## NaLaZr2N4 in Cmcm
ML-r2SCAN results
hole effective mass mp*: 1.04 m0

## Ca3LaIn4 in R-3m
ML-r2SCAN results
shear modulus: 22.0 GPa

## ZnYGaTe3S in P1
ML-r2SCAN and r2SCAN+rVV10 results
static k value: 13.2

## I4/mmm Ba2ZnN2(101) on P63/mmc MoS2(0001)
ML-r2SCAN+rVV10 with HSE06 band edges results
band offset VBM(Ba2ZnN2) − VBM(MoS2): 0.74 eV

## AgSr2GaS4 in Pmn21, (110) facet
ML-r2SCAN+rVV10 results
ionization energy: 4.76 eV

## interface of Al0.1875Ga0.8125As0.25Sb0.75 with InSb on a (001) GaAs substrate
ML-HSE06 + SOC results
remark: this method failed a lab check
band offset VBM(Al0.1875Ga0.8125As0.25Sb0.75) − VBM(InSb): -0.58 eV

## NbCuGe in I4/mmm
ML-r2SCAN results
ΔEf: -0.32 eV/atom

## amorphous Sb32Ge17S51
ML-r2SCAN results
remark: a learned potential made the glass
static dielectric constant: 17.1